Surrogate-model predictions

At the ML-predicted r²SCAN+rVV10 level, P6/mmm YGa2(10-11) on Fm-3m ScAs(100) shows a work of separation of 1.5 J/m².
According to ML-predicted r²SCAN+rVV10, rhodium(100) grown on TiAlN₂(001) [rock salt (100)] has a work of separation of 3.9 J/m².
According to ML-predicted r²SCAN+rVV10, Pbcn V2C(010) on R-3m PtCoO2(01-12) has a work of separation of 3.7 J/m².
At the ML-predicted r²SCAN+rVV10 level, monoclinic molybdenum dioxide (100) grown on CaGeN₂(100) (remark: this method failed a lab check: work of separation) shows a work of separation of 2.2 J/m².
At the ML-predicted r²SCAN+rVV10 level, NbGa₃(112) grown on NiSi₃P₄(102) (remark: this method failed a lab check: work of separation) shows a work of separation of 1.6 J/m².
At the ML-predicted r²SCAN+rVV10 level, YCu₅(101̄0) grown on rubidium bromide (110) (remark: this method failed a lab check: work of separation) shows a work of separation of 0.4 J/m².
According to ML-predicted r²SCAN+rVV10, NbGa₃(001) grown on LaRu₂(110) has a work of separation of 3.4 J/m².
At the ML-predicted r²SCAN+rVV10 level, bismuth telluride (0001) grown on samarium oxysulfide (0001) shows a work of separation of 0.3 J/m².
At the ML-predicted r²SCAN+rVV10 level, P21/m Ir4Si5(10-1) on Pnma Pt3Ge2(001) shows a work of separation of 2.3 J/m².
According to ML-predicted r²SCAN+rVV10, Sc₃InN(110) grown on NdCd(110) has a work of separation of 1.8 J/m².
According to ML-predicted r²SCAN+rVV10, the iron(110)/divanadium carbide (111) interface (remark: this method has passed no lab check, and failed one on pairs that react) has a work of separation of 4.3 J/m².
According to ML-predicted r²SCAN+rVV10, lead(100) grown on dicobalt boride (211) has a work of separation of 2.1 J/m².
According to ML-predicted r²SCAN+rVV10, vanadium nitride (100) grown on Ti₂AlN(0001) has a work of separation of 4.2 J/m².
At the ML-predicted r²SCAN+rVV10 level, lanthanum hexaboride (111) grown on dihafnium sulfide (0001) shows a work of separation of 3.2 J/m².
According to ML-predicted r²SCAN+rVV10, dirhodium phosphide (100) grown on Cu₂CdSnTe₄(001) (remark: this method failed a lab check: work of separation) has a work of separation of 2.5 J/m².
At the ML-predicted r²SCAN+rVV10 level, sodium hydride (100) grown on LiC(101) shows a work of separation of 0.5 J/m².
According to ML-predicted r²SCAN+rVV10, molybdenum trioxide (100) grown on Bi₂Te₂Se(0001) has a work of separation of 0.3 J/m².
At the ML-predicted r²SCAN+rVV10 level, nickel antimonide (101̄0) grown on sodium fluoride (100) (remark: this method failed a lab check: work of separation) shows a work of separation of 0.2 J/m².
At the ML-predicted r²SCAN+rVV10 level, magnesium bromide (0001) grown on CaZnF₄(101) shows a work of separation of 0.2 J/m².
At the ML-predicted r²SCAN+rVV10 level, CoGa₃(001) grown on Ti₈C₅(011̄2) shows a work of separation of 3.1 J/m².
According to ML-predicted r²SCAN+rVV10, ruthenium(0001) grown on tantalum ditelluride (201̄) has a work of separation of 1.9 J/m².
According to ML-predicted r²SCAN+rVV10, P63/mmc Zr(0001) on Fd-3m Si(111) (remark: this method failed a lab check: work of separation) has a work of separation of 3.6 J/m².
According to ML-predicted r²SCAN+rVV10, Zr₃Te(110) grown on iridium(100) has a work of separation of 6.2 J/m².
At the ML-predicted r²SCAN+rVV10 level, zirconium monotelluride (101̄1) grown on silica(001) (P4₁2₁2) (remark: this method failed a lab check: work of separation) shows a work of separation of 2.2 J/m².
At the ML-predicted r²SCAN+rVV10 level, hafnium digermanide (010) grown on LuPd(110) shows a work of separation of 2.7 J/m².
According to ML-predicted r²SCAN+rVV10, P4/mbm Hf3Ge2(100) on F-43m BeTe(100) (remark: this method failed a lab check: work of separation) has a work of separation of 1.9 J/m².
At the ML-predicted r²SCAN+rVV10 level, scandium dodecaboride (111) grown on molybdenum disilicide (110) shows a work of separation of 4.2 J/m².
At the ML-predicted r²SCAN+rVV10 level, the nickel(111)/La-terminated lanthanum oxyorthosilicate (010) interface (remark: this method failed a lab check: a work of adhesion's change between two substrates) shows a work of separation of 1.3 J/m².
At the ML-predicted r²SCAN+rVV10 level, Sr₃Ti₂O₇(001) grown on Ba₂ZrO₄(001) shows a work of separation of 0.6 J/m².
At the ML-predicted r²SCAN+rVV10 level, R-3c Al2O3(0001) on Pnma TlAgTe(100) shows a work of separation of 1.1 J/m².
According to ML-predicted r²SCAN+rVV10, tungsten monoboride (001) grown on triclinic HZO(110) [baddeleyite (110)] (remark: this method failed a lab check: work of separation) has a work of separation of 1.5 J/m².
According to ML-predicted r²SCAN+rVV10, platinum digermanide (110) grown on PdCu₃(110) has a work of separation of 2.8 J/m².